The following values are all machine-learning estimates of the named functional's results, rather than calculations or measurements. Some random noise has been added.

Surrogate r2SCAN puts the impurity-modified work of separation for the Pt(001)/O-ended PdCoO2(0001) (delafossite structure) junction incorporating 8.5e14 H atoms per square centimetre (remark: not checked against measurements) at 0.7 J/m2.
Estimated defect binding energy (pair and separate parts all uncharged, positive means bound) for the Ca_Si substitutional defect directly beside Zr at a site normally held by Si in β-Si3N4 (surrogate HSE06): -0.23 eV.
At the surrogate HSE06 level, the association energy (energy released on pairing, with all species neutral) for interstitial O directly beside substitutional S on the C site in 3C-SiC is 1.8 eV.
Checked the surrogate r2SCAN+rVV10 interfacial work of separation for the CuAu(101)/CuAl2-type Ta2Si(112) interface after the addition of Cr at 0.61 monolayer coverage (remark: this method has passed no lab check, and failed one on pairs that react) and got 3.35 J/m2.
The relaxed separation work (lower of the values for leaving the impurity on the film or on the substrate) for the Au(001)/IrSi(011) (MnP structure) interface with S at a coverage of 0.57 ML (remark: this method has passed no lab check, and failed one on pairs that react), according to surrogate r2SCAN+rVV10, is 0.8 J/m2.
Question: For CeO2 (Fm-3m) containing the Ru-on-Ce substitution and Pd substituting for Ce as nearest neighbours, what is the neutral-pair binding energy in surrogate HSE06? Answer: 0.2 eV.
